Machine-learning estimates, not calculations

| Formula | Theory | Remark | W_sep [J/m²] |
|---|---|---|---|
| TiAlN₂(001) [rock salt (100)] covered by V₃B₂(100) | surrogate r2SCAN+rVV10 | - | 4.27 |
| ScAuSn(110) covered by Ag₃PS₄(100) | surrogate r2SCAN+rVV10 | - | 1.52 |
| AlAs(110) covered by BaPdS₂(110) | surrogate r2SCAN+rVV10 | - | 0.57 |
| ScPdSb(100) covered by WC(10-10) | surrogate r2SCAN+rVV10 | this method failed a lab check: work of separation | 2.53 |
| Al₃Sc(111) on LaOCl(001) | surrogate r2SCAN+rVV10 | this method failed a lab check: a work of adhesion's change between two substrates | 0.37 |
| Pm-3m SrTl(111) on P4/nmm LaOCl(001) | surrogate r2SCAN+rVV10 | this method failed a lab check: work of separation | 0.42 |
| CaAg(111) covered by YPt₃(100) | surrogate r2SCAN+rVV10 | - | 3.27 |
| SiC(111)B (F-43m) covered by ThN(111) | surrogate r2SCAN+rVV10 | this method failed a lab check: work of separation | 4.23 |
| P6/mmm YGa2(11-20) on P6222 NbSi2(0001) | surrogate r2SCAN+rVV10 | - | 2.89 |
| cubic ZrO₂(110) covered by TiAl(101) | surrogate r2SCAN+rVV10 | this method failed a lab check: work of separation | 1.93 |
| hexagonal GaN(11-20) covered by PrCd(110) | surrogate r2SCAN+rVV10 | this method failed a lab check: work of separation | 2.03 |
| AgInS₂(110) covered by TiSi₂(001) (Cmcm) | surrogate r2SCAN+rVV10 | this method failed a lab check: work of separation | 1.36 |
| CdTe(100) covered by Ta₂Se(001) | surrogate r2SCAN+rVV10 | this method failed a lab check: work of separation | 0.36 |
| Pt(111) on Zr-terminated Zr₂SnC(0001) | surrogate r2SCAN+rVV10 | this method has passed no lab check, and failed one on pairs that react | 5.93 |
| CdSiAs₂(110) covered by Ta₂C(0001) | surrogate r2SCAN+rVV10 | this method failed a lab check: work of separation | 3 |
| PrBr₃(11-20) covered by V₃S(110) | surrogate r2SCAN+rVV10 | this method failed a lab check: work of separation | 0.75 |
| P4/mmm FeNi(100) on Pm-3m BaZrO3(100) | surrogate r2SCAN+rVV10 | this method failed a lab check: work of separation | 1.47 |
| NiSi₂(110) covered by TmIn₃(110) | surrogate r2SCAN+rVV10 | - | 1.93 |
| AgMg(110) on SrO(110) | surrogate r2SCAN+rVV10 | this method failed a lab check: a work of adhesion's change between two substrates | 1.37 |
| P63/mmc Sm(0001) on Pm-3m TbZn(100) | surrogate r2SCAN+rVV10 | - | 2.43 |
| RbO(011) covered by KCl(110) | surrogate r2SCAN+rVV10 | - | 0.27 |
| YZn(100) covered by Au(100) | surrogate r2SCAN+rVV10 | - | 3.42 |
| YZn(110) covered by ScAl₃(111) | surrogate r2SCAN+rVV10 | - | 2.38 |
| Pm-3m TiRu(110) on Cmcm ScGe(010) | surrogate r2SCAN+rVV10 | - | 2.89 |
| Pd(111) on MoO₃(100) | surrogate r2SCAN+rVV10 | this method failed a lab check: a work of adhesion's change between two substrates | 0.89 |
| ε-GaSe(0001) covered by BaF₂(111) | surrogate r2SCAN+rVV10 | - | 0.22 |
| CuBS₂(103) covered by Na₃P(10-10) | surrogate r2SCAN+rVV10 | - | 1.02 |
| P63/mmc Ti2GaC(0001) on Pnma YScO3(110) | surrogate r2SCAN+rVV10 | this method failed a lab check: work of separation | 2.26 |
| cubic PbTiO₃(110) covered by PrCd(100) | surrogate r2SCAN+rVV10 | this method failed a lab check: work of separation | 2.85 |
| ferroelectric orthorhombic ZrO₂(110) covered by InF₃(10-14) | surrogate r2SCAN+rVV10 | - | 2.6 |
| Pbcn V2C(010) on Pm-3m BaNbO3(111) | surrogate r2SCAN+rVV10 | - | 3.3 |
| NaScO₂(10-14) covered by Tb₂O₂Te(101) | surrogate r2SCAN+rVV10 | - | 0.94 |